Estimates, from a fitted model

For each compound: ML-estimated volume per atom [Å³]; ML-estimated thermal conductivity k [W/(m K)]; ML-estimated formation enthalpy [eV/atom]; ML-estimated polycrystalline Young's modulus [GPa]; ML-estimated highest zone-center phonon frequency [cm⁻¹]
BaTiAs2O8, 14.55 2.34 -2.3 97 975
GePb₂Se₄, 28.0 0.475 -0.43 36.2 260
CrNiAs₀.₂₅P₀.₇₅, 12.02 3.20 -0.54 210 416
EuSiSb, 27.3 4.34 -0.75 74 347
Li₂SbSO₄F₃, 12.96 1.20 -2.2 36.7 1165
VYbCu₂O₆, 12.44 2.37 -2.1 102 911
LiClO₂F₂, 13.70 1.13 -1.0 22.0 988
Er₂Ge₃O₉, 12.76 4.22 -2.7 152 895
OsAgCsSe₃, 28.4 0.65 -0.53 26.6 263
VTiSr₂O₆, 11.68 5.1 -3.2 230 753
Tl5In2Te6 (Cmc21), 32.8 0.348 -0.35 30.6 163
Zn₄Ru₂RhGd₄ (C2/m, #12), 19.53 10.6 -0.48 97 224
CeSbPd₅, 17.77 12.0 -0.72 130 211
NbPOI8, 38.5 0.56 -0.55 14.8 664
Ca₂NCl, 19.09 4.79 -1.8 107 435
Zr₆PrN₉, 12.69 4.01 -1.8 291 737
Ag₂K₂Nb₂Eu₄O₁₃, 14.22 2.47 -2.8 124 728
MnK₃B₅S₁₀, 22.1 2.19 -0.9 29.7 878
KHTeO₄, 13.92 1.86 -1.4 60 1753
Cd₀.₅₆Sr₀.₄₄F₂, 14.46 1.93 -3.2 76 363
Ce₂CClO₃, 16.60 2.33 -2.9 97 1153
PdRb₂P₂Cl₂O₄, 21.2 1.32 -2.0 23.8 1130
CoKH₄O₂F₃, 10.83 1.66 -1.7 41.4 2482
Cs₂SiS₃ (Pnma, #62), 32.9 0.76 -1.4 17.7 631
NiIn₃, 20.6 28.1 -0.17 94 212
MoB₄, 7.99 78 -0.29 538 966
Bi₅ZnLaO₁₀, 15.86 0.92 -1.7 85 662
ScBrO₃, 14.87 2.46 -1.7 65 771
KC₂O₂N₂H₄I, 14.00 1.16 -0.65 17.7 3152
BiZnMn₂O₆, 11.47 1.87 -1.7 146 675
H₃Ga₆Te₄O₃Cl (P2₁/c, #14), 22.0 1.62 -0.9 34.6 1755
NbSmBa₂Te₆, 33.6 0.459 -1.4 48.5 209